Output of a DFT surrogate:

- La<sub>0.5</sub>Y<sub>0.5</sub>Al<sub>0.5</sub>Sc<sub>0.5</sub>O<sub>3</sub>–Ba<sub>0.5</sub>Pb<sub>0.5</sub>Hf<sub>0.75</sub>Sn<sub>0.25</sub>O<sub>3</sub> heterointerface grown on SrTiO<sub>3</sub>(001): an ML model of a dielectric-dependent hybrid+SOC (remark: this method failed a lab check) hole barrier from the first layer into the second -0.5 eV
- amorphous Ge19In49S32: ML-r2SCAN (remark: a learned potential made the glass) static dielectric constant 27